Estimated by a model fitted to DFT

Within ML-HSE06 hybrid DFT, Mn on Hf's site next to interstitial vanadium (V, which isn't a vacancy) in HfO2 (Pca21) (remark: shallow levels aren't counted) is found to have a (−2/−3) thermodynamic transition level above the valence band edge of 5.1 eV. The Cu_i defect paired with the Cu_i defect at nearest-neighbour distance in 4H-SiC was studied in ML-HSE06 (remark: shallow levels aren't counted), where its transition level below conduction band (+2/0) equals 1.16 eV. The nearest-neighbour configuration of substitutional Cl on the O site and one As atom in place of a host Al atom in α-Al2O3 was studied in estimated HSE06 (remark: shallow levels aren't counted), where its transition level above valence band (+3/+2) equals 3.24 eV.